ML estimates for real and hypothetical materials:

LaNb2Rh2 (I4/mmm); ML-r2SCAN; average interband ε₂ between 800 and 2500 nm 28.8
Al3Au8La3 (C2/m); ML-r2SCAN; average interband ε₂ between 800 and 2500 nm 45.9
Ba4IrTi2 (C2/m); ML-r2SCAN; average interband ε₂ between 800 and 2500 nm 24.4
Ag9Pd12Pt4Y9 (P4/mmm); ML-r2SCAN; average interband ε₂ between 800 and 2500 nm 32.1
LaPdSr (Pnma); ML-r2SCAN; average interband ε₂ between 800 and 2500 nm 31.7
Al10Ir5Rh3W2Y (P-4); ML-r2SCAN; average interband ε₂ between 800 and 2500 nm 28.6
Cr3MgSn4Sr2 (P-4m2); ML-r2SCAN; average interband ε₂ between 800 and 2500 nm 16.2
BaNiPt2 (R-3m); ML-r2SCAN; average interband ε₂ between 800 and 2500 nm 29.2
SrBe4P2Pd8S5 (P4/mmm); ML-r2SCAN; average interband ε₂ between 800 and 2500 nm 18.2
CoSi10Sr2 (Pbam); ML-r2SCAN; average interband ε₂ between 800 and 2500 nm 21.1
B6OsReRu (Amm2); ML-r2SCAN; average interband ε₂ between 800 and 2500 nm 13.4
Co2LuZn4 (I4/mmm); ML-r2SCAN; average interband ε₂ between 800 and 2500 nm 37.5
Ca3Ir2Rh3Si15Sr2 (P-3m1); ML-r2SCAN; average interband ε₂ between 800 and 2500 nm 26.3
BaCo2Zr2 (I4/mmm); ML-r2SCAN; average interband ε₂ between 800 and 2500 nm 28.3
La2Mg8Al3In3Ga9 (P21/m); ML-r2SCAN; average interband ε₂ between 800 and 2500 nm 72.4
Cu4Ga2Y3 (P-3m1); ML-r2SCAN; average interband ε₂ between 800 and 2500 nm 35.2
Cu6Ge6MoNiSc3Si (I4/mmm); ML-r2SCAN; average interband ε₂ between 800 and 2500 nm 37.3
Ga6PdY (P4/mmm); ML-r2SCAN; average interband ε₂ between 800 and 2500 nm 44.6
Ag2TiZn5 (I4/mcm); ML-r2SCAN; average interband ε₂ between 800 and 2500 nm 46.7
Be7Si2Ti3 (C2); ML-r2SCAN; average interband ε₂ between 800 and 2500 nm 34.1
V4Hf4Mo3 (C2/m); ML-r2SCAN; average interband ε₂ between 800 and 2500 nm 52.5
Ga3La3MgPt2 (P-62m); ML-r2SCAN; average interband ε₂ between 800 and 2500 nm 41.7
HfCo5 (Cmmm); ML-r2SCAN; average interband ε₂ between 800 and 2500 nm 44.4
CeRh3 (Pm-3m); ML-r2SCAN; average interband ε₂ between 800 and 2500 nm 44.3
Fe3P10Ru5Sn2 (P4_332); ML-r2SCAN; average interband ε₂ between 800 and 2500 nm 21.6
MgPd3Cr4 (P4/mmm); ML-r2SCAN; average interband ε₂ between 800 and 2500 nm 37.1
Au2MoPd9 (P4/mmm); ML-r2SCAN; average interband ε₂ between 800 and 2500 nm 70.8
AgAu4Ga6Mg (Pmc2_1); ML-r2SCAN; average interband ε₂ between 800 and 2500 nm 65.0
Al5Ba2Mg12 (P2/c); ML-r2SCAN; average interband ε₂ between 800 and 2500 nm 62.7
Pd2Pt5Sc (Pbam); ML-r2SCAN; average interband ε₂ between 800 and 2500 nm 66.0
Gd2TiRu3 (Pmmn); ML-r2SCAN; average interband ε₂ between 800 and 2500 nm 36.8
Ag2Ca3P (P4/mmm); ML-r2SCAN; average interband ε₂ between 800 and 2500 nm 16.0